Machine-learning estimates, not calculations

compound & symmetry & case & functional & result \\
\hline
diamond cubic Si & Fd-3m & Sb on Si's site next to interstitial Mn & surrogate HSE & pairing energy ((Sb$_\text{Si}$–Mn$_\text{i}$)$^{•}$ formed from Sb$_\text{Si}^{•}$ + Mn$_\text{i}^{×}$, isolated defects minus complex) 0.07 eV \\
bixbyite indium sesquioxide & Ia-3 & O$_\text{i}$-In$_\text{O}$ associate & surrogate HSE & pairing energy ((In$_\text{O}$–O$_\text{i}$)$^{•••}$ formed from In$_\text{O}^{•••}$ + O$_\text{i}^{×}$, isolated defects minus complex) 2.59 eV \\
diamond-cubic germanium & - & Cr$_\text{Ge}$-Br$_\text{Ge}$ associate & estimated HSE & pairing energy ((Br$_\text{Ge}$–Cr$_\text{Ge}$)$^{×}$ formed from Br$_\text{Ge}^{×}$ + Cr$_\text{Ge}^{×}$, isolated defects minus complex) 0.81 eV \\
cubic boron nitride & - & Ta$_\text{B}$-Al$_\text{B}$ associate & surrogate HSE & pairing energy ((Al$_\text{B}$–Ta$_\text{B}$)$^{•}$ formed from Al$_\text{B}^{×}$ + Ta$_\text{B}^{•}$, isolated defects minus complex) 0.19 eV \\
ordered Hf$_{0.5}$Zr$_{0.5}$O$_{2}$ & Pc & C$_\text{i}$-Ti$_\text{Hf}$ associate, ordered alloy phase & surrogate HSE & pairing energy ((Ti$_\text{Hf}$–C$_\text{i}$)$^{••}$ formed from Ti$_\text{Hf}^{×}$ + C$_\text{i}^{••}$, isolated defects minus complex) 1.08 eV \\
β-trisilicon tetranitride & - & Be$_\text{i}$-B$_\text{Si}$ associate & ML-HSE & pairing energy (neutral pair from neutral constituents, isolated defects minus complex) 3.66 eV \\
indium gallium zinc oxide (InGaZnO$_{4}$) & P2/m & Re$_\text{Zn}$-Al$_\text{Ga}$ associate, ordered alloy phase & ML-predicted HSE & pairing energy ((Al$_\text{Ga}$–Re$_\text{Zn}$)$^{••}$ formed from Al$_\text{Ga}^{×}$ + Re$_\text{Zn}^{••}$, isolated defects minus complex) 0.01 eV \\
wurtzite gallium mononitride & - & Cd$_\text{Ga}$-Ag$_\text{Ga}$ associate & estimated HSE & pairing energy ((Ag$_\text{Ga}$–Cd$_\text{Ga}$)$^{•}$ formed from Ag$_\text{Ga}^{•}$ + Cd$_\text{Ga}^{×}$, isolated defects minus complex) 0.31 eV \\
alpha-Al2O3 & R-3c & B on Al's site next to C on Al's site & ML-predicted HSE & pairing energy ((B$_\text{Al}$–C$_\text{Al}$)′′′ formed from B$_\text{Al}^{×}$ + C$_\text{Al}$′′′, isolated defects minus complex) 1.27 eV \\
zinc-blende gallium monophosphide & - & Mn$_\text{Ga}$-F$_\text{P}$ associate & estimated HSE & pairing energy ((F$_\text{P}$–Mn$_\text{Ga}$)$^{×}$ formed from F$_\text{P}^{•}$ + Mn$_\text{Ga}$′, isolated defects minus complex) 1.36 eV \\
CuAu-type In$_{0.5}$Ga$_{0.5}$As & - & Hf$_\text{Ga}$-C$_\text{As}$ associate, ordered alloy phase & ML-predicted HSE & pairing energy (E$_{F}$ at midgap, isolated defects minus complex) 0.53 eV \\
m-zirconium oxide & - & F$_\text{i}$-Cu$_\text{i}$ associate & surrogate HSE & pairing energy ((Cu$_\text{i}$–F$_\text{i}$)′′ formed from Cu$_\text{i}$′ + F$_\text{i}$′, isolated defects minus complex) 0.23 eV \\